All results below come from a machine-learned surrogate that estimates what the named method would give; none is a calculation or measurement. Some random noise has been added.

Result for Ag(001) bonded to Mo2C(111) with H impurities at 3.1e14 cm⁻² in between (remark: this method has passed no lab check, and failed one on pairs that react), surrogate r²SCAN+rVV10 level, interfacial work of separation: 2.3 J m⁻².
Surrogate r²SCAN relaxed interfacial work of separation for an interface holding an amount of O equivalent to 1.17 ML between Sb(0001) and β-gallia-type Al2O3(100) (remark: not checked against measurements): about 0.0 J m⁻².
Based on surrogate r²SCAN+rVV10, the relaxed work of separation (cost per unit area of detaching the film, with the impurity on the more favourable face) for TaN-terminated Ta2N(10-11) covered first with an amount of Zr equivalent to 0.30 ML and then with W(110) (remark: this method has passed no lab check, and failed one on pairs that react) is estimated at about 3.7 J m⁻².
The work of separation that surrogate r²SCAN+rVV10 assigns to an overlayer of Ga(010) on WSi2(101) with 9.9 atoms of N per square nanometre at the buried interface (remark: this method has passed no lab check, and failed one on pairs that react) is about 1.9 J m⁻².
Going by surrogate r²SCAN, the relaxed work of separation (cost per unit area of detaching the film, with the impurity on the more favourable face) for the Sn(100)-on-Ni2B(101) interface carrying F at an areal density of 10.1 nm^-2 (remark: not checked against measurements) should be about 1.0 J m⁻².
For the Pb(111)/CaMoO4(112) interface with 1.2e15 atoms/cm² of C (remark: not checked against measurements), we find the surrogate r²SCAN work of separation (relaxed, with the impurity staying on whichever surface gives the lower energy) to be 0.03 J m⁻².
The surrogate r²SCAN number for the work of separation (relaxed separated slabs minus the joined interface, per unit area, with the impurity on its preferred side) of Ca(111) bonded to TiN(110) with N at a coverage of 0.38 ML in between (remark: not checked against measurements) is about 2.89 J m⁻².
Our surrogate r²SCAN+rVV10 estimate of the work of separation after relaxation for Ta-terminated Ta2N(0001) coated with Au(111), with Al at 0.38 monolayer coverage at the boundary (remark: this method has passed no lab check, and failed one on pairs that react) is 3.5 J m⁻².
In surrogate r²SCAN, the relaxed separation work associated with the Au(001)/TaB(101) interface with Cl at a coverage of 0.89 ML (remark: not checked against measurements) is about 0.24 J m⁻².
What does surrogate r²SCAN+rVV10 give for the relaxed separation work of the Ni(111)/HfSiO4(100) junction incorporating 14.0 O atoms per square nanometre (remark: this method failed a lab check: a work of adhesion's change between two substrates)? about 0.6 J m⁻².
Within the surrogate r²SCAN approximation, the relaxed work of adhesion for the In(101)/α-cristobalite-type SiO2(101) interface with 12.2 atoms/nm² of F (remark: not checked against measurements) takes the value about 0.0 J m⁻².
For the interfacial work of separation for a film of Ir(111) on Ru-terminated RuSi(111) with an amount of S equivalent to 0.86 ML at the interface (remark: not checked against measurements), the surrogate r²SCAN value is 1.55 J m⁻².
Turning to a film of Ag(001) on Ti-terminated Ti2SC(0001) with 0.35 ML of H at the interface (remark: this method has passed no lab check, and failed one on pairs that react), the surrogate r²SCAN+rVV10 interfacial work of separation amounts to 2.4 J m⁻².
Note on W(110) on α-cristobalite-type SiO2(101) with Cl impurities at 9.8e14 cm⁻² trapped beneath the film (remark: not checked against measurements): film-substrate work of separation (including relaxation, with the impurity remaining on the surface where it is more stable) with surrogate r²SCAN is 0.0 J m⁻².
For Sc(0001) deposited over 1.1e15 atoms/cm² of Mg on MgAl2O4(001) (remark: this method failed a lab check: a work of adhesion's change between two substrates), we find the surrogate r²SCAN+rVV10 relaxed work of separation (impurity left on the energetically preferred surface) to be about 0.30 J m⁻².
For Mg(0001) on TiB(210) with 0.56 ML of B between them (remark: not checked against measurements), the surrogate r²SCAN relaxed work of adhesion is 2.5 J m⁻².
